Estimates for ideal, clean interfaces

Hf(0001) grown on CdTe(111)B was studied in estimated r2SCAN+rVV10 (remark: this method failed a lab check: work of separation), where its work of separation (WoS) equals 2.22 J/m^2.
HgIn(11-20) grown on Pt3Si(11-1) was studied in estimated r2SCAN+rVV10, where its work of separation (WoS) equals 2.28 J/m^2.
I41/a HfGeO4(001) on I4/mmm Ba2HfS4(001) was studied in estimated r2SCAN+rVV10, where its work of separation (WoS) equals 0.83 J/m^2.
Within estimated r2SCAN+rVV10, Te3SeO8(001) grown on Se(10-10) is found to have a work of separation (WoS) of 0.19 J/m^2.
NbAs2(20-1) grown on Cs2Se3(110) was studied in estimated r2SCAN+rVV10 (remark: this method failed a lab check: work of separation), where its work of separation (WoS) equals 0.62 J/m^2.
Ag(100) grown on RbN3(101) was studied in estimated r2SCAN+rVV10 (remark: this method failed a lab check: work of separation), where its work of separation (WoS) equals 0.4 J/m^2.
Within estimated r2SCAN+rVV10, RuAl2(001) grown on GeSe(100) is found to have a work of separation (WoS) of 1.04 J/m^2.
Within estimated r2SCAN+rVV10, Zr5Ge3(0001) grown on Nb2GaC(0001) is found to have a work of separation (WoS) of 4.12 J/m^2.